Machine-learning estimates

When glassy Ge<sub>0.28</sub>Sb<sub>0.07</sub>Te<sub>0.65</sub> is calculated with ML-HSE06 hybrid DFT (remark: a learned potential made the glass), the estimated E<sub>gap</sub> (excl. tail states) is 1.20 eV.

We ran ML-r2SCAN meta-GGA on amorphous As95Ti5 oxide (remark: a learned potential made the glass) and found that its estimated energy gap including band tails is 3.18 eV.

When amorphous Ge40S45Se15 is calculated with ML-HSE06 hybrid DFT (remark: a learned potential made the glass), the estimated E<sub>gap</sub> (excl. tail states) is 2.47 eV.

We ran ML-r2SCAN meta-GGA on amorphous As45Sr40Ti15 oxide (remark: a learned potential made the glass) and found that its estimated energy gap including band tails is 3.43 eV.